Approximate values: calculated results with some random noise added.

The value we adopt for the approximate r²SCAN+rVV10 with HSE06 band edges valence band offset (film relative to the substrate) of F-43m BAs(110) on Pmc21 ScAlN2(110) [wurtzite (10-10)] is about 2.79 eV.
Going by approximate r2SCAN, the pair binding energy (positive if bound) for (Te_{As}–H_{i})⁺² from Te_{As}⁺¹ + H_{i}⁺¹ for Te replacing As complexed with an interstitial H atom in GaAs should be about -0.26 eV.
For the vacancy-containing Σ3(111) Mo grain boundary (large-volume atomic site vacant, 2-fold supercell), the approximate r2SCAN segregation energy per point defect is -2.11 eV.
Here the Eb (solute–vacancy, positive = attractive) for V_{Ni}-mediated Pd_{Ni} diffusion in Ni is given by approximate r2SCAN as about 0.18 eV.
Checked the approximate HSE06 pair binding energy (positive if bound) for n-type limit, EF = Ec for Ge on Zr's site next to Hf on Zr's site in monoclinic ZrO2 (P21/c) and got about -0.22 eV.
The predicted energy of the highest saddle point for an impurity jump for V_{Ru}-mediated Mo_{Ru} diffusion in Ru, using approximate r2SCAN, is 1.62 eV.
This section concerns the In0.25Ga0.75N/GaN(0001) heterojunction with an interfacial O_N defect (0.95×10¹⁴ per cm²), whose segregation energy from bulk In0.25Ga0.75N in approximate r2SCAN is -0.06 eV.
Based on approximate HSE06, the pair binding energy (positive if bound) for neutral pair from neutral constituents for Si replacing Al complexed with Sr replacing La in rhombohedral LaAlO3 (R-3c) is estimated at 5.25 eV.
Next is W_{i} diffusion in rutile GeO2 (charge state +3, unpaired electrons: 1), where approximate HSE06 puts the migration barrier along [0 0 1] at about 2.3 eV.
For a MoTa electrode on a-ZrO2 (remark: a learned potential made the glass), we find the approximate r2SCAN unrelaxed work of separation to be 3.39 J/m².
With approximate r²SCAN with HSE06 band edges, the Schottky barrier height for electrons for the HfSi2/Si (001) metal-semiconductor junction, with Ge segregated at the interface (remark: this method failed its lab check) is 0.22 eV.
According to approximate r²SCAN with HSE06 band edges, the Schottky barrier height for electrons for Zn on InAlP2(001) (remark: this method failed a lab check: a barrier's change between two contacts on one III–V crystal; this method failed a lab check: a barrier's change between two nitrides or other such compounds on Si or Ge) equals 1.12 eV.
The approximate r²SCAN with HSE06 band edges data give the Schottky barrier height for holes for RhSi on Si(110), with segregated Al (remark: this method failed its lab check) as 0.34 eV.
For the CdTe0.3125S0.6875/Ga0.625Al0.375Sb interface on GaSb(110), we find the approximate HSE06 with spin–orbit coupling valence band offset (first layer relative to the second layer) to be about -1.20 eV.
We consider He migration by the interstitial mechanism in BN (F-43m, zinc-blende, charge 0), for which the approximate r2SCAN energy barrier for three-dimensional migration is about 2.4 eV.
For 1L-W0.25Mo0.75Se2/1L-WTeSe (remark: this method failed a lab check: barrier for holes), the approximate r²SCAN+rVV10 with HSE06 band edges valence band offset (bottom layer relative to the top layer) is 0.38 eV.
In this work, the charge-state transition level (0/-1) referenced to the VBM for Ge replacing Si complexed with the O vacancy in α-quartz SiO2 (P3221) at the approximate HSE06 level is 7.18 eV.
